Approximate values from a learned model for known or invented materials (not simulated directly):

ML-r2SCAN+U predicts that Cl6CsFeOPb [No. 12] has an electron DOS effective mass of 15 m₀.